These calculated values have been blurred a little, so none is exact

| Compound | Space group | Case | Functional | Remark | Result |
|---|---|---|---|---|---|
| baddeleyite-type hafnia | - | Sr-Zr pair (Sr_Hf–Zr_Hf) | approximate HSE06 | - | acceptor ionization energy (0/-1) 0.57 eV |
| monoclinic Al2O3 (aluminum oxide) | C2/m | F interstitial migration, θ-phase, 1- charge state | approximate r2SCAN | - | barrier to migration in the [0 1 0] direction 1.06 eV |
| Si (silicon) | - | B-O pair (B_Si–O_i) | approximate HSE06 | - | pairing energy for Fermi level at the conduction band minimum (positive = bound) 0.17 eV |
| low quartz (silicon dioxide) | - | Al-Ge pair (Al_Si–Ge_Si) | approximate HSE06 | - | pairing energy for Al_Si (q = +1) + Ge_Si (q = 0) → (Al_Si–Ge_Si) (q = +1) (positive = bound) -0.09 eV |
| 4H-SiC | P63mc | B on C's site next to interstitial O | approximate HSE06 | - | pairing energy for B_C (q = -1) + O_i (q = 0) → (B_C–O_i) (q = -1) (positive = bound) 0.87 eV |
| GaN (gallium(III) nitride) | - | Sc-F pair (Sc_Ga–F_i) | approximate HSE06 | Sc_Ga–F_i(+1) can rearrange into a lower defect; Sc_Ga–F_i can rearrange into a lower defect; the host may rearrange around Sc_Ga–F_i(+1) | (+1/-1) thermodynamic transition level above the valence band edge 0.4 eV |